Values estimated by a neural network for known or invented materials (not first-principles results).

HfMn4RuC4 [I4/mmm] by ML-GGA-PBEsol → phonon-limited resistivity at 300 K 60 μΩ cm